Predictions of a model fitted to DFT for real and hypothetical materials (not first-principles results):

Calculations on Sr3Ir2O7 (Pm) with ML-r²SCAN yield an estimated electronic band gap of 0.0 eV.